Properties predicted by machine learning for real and hypothetical materials (not calculations)

When Cs₂ThW₃O₁₂ (R3̄m, rhombohedral) is calculated with ML-DFT-r2SCAN, the electron effective mass for density of states calculations is 2.4 m0.
We ran ML-r²SCAN+U on Li₄PbMnO₆ (C2, monoclinic) and found that its electron effective mass for density of states calculations is 2.3 m0.
When Ac₈H₁₆Br₂O₂Pt (C2/c, monoclinic) is calculated with ML-r²SCAN+rVV10, the electron effective mass for density of states calculations is 3 m0.
We ran ML-r²SCAN+U on Tl2ThCl6 (P21/c) and found that its electron effective mass for density of states calculations is 12 m0.